tetragonal In2S3, nitrogen incorporated on the sulfur sublattice (NS), in the growth that favours it most by ML-r²SCAN with HSE06 band edges (remark: further charges may be stable) -> formation energy with Fermi level in mid gap 2.7 eV
SrCN2 (space group R-3m), interstitial H, in the growth that favours it most by ML-r²SCAN with HSE06 band edges (remark: further charges may be stable) -> formation energy with Fermi level in mid gap 1.8 eV